We note that FTeY (P6_3/mmc) has an ML-estimated melting point T_m of 1900 K.

lanthanum thulium sulfide (LaTm3S6) has an ML-estimated melting point of 1835 kelvins.

Slide 4: potassium antimonide (KSb13) (Fm-3c) at a glance
ML-estimated fusion temperature: 740 K

Typical value at room temperature, ML-estimated melting point of Fe2.9Mn0.1W intermetallic: 2000 K

Among its properties, lutetium silicide (LuSi3) has an ML-estimated point of fusion of 1385 K.

Cs1.04Rb0.96 (room temperature) — ML-estimated melting temperature T_m: 320 kelvin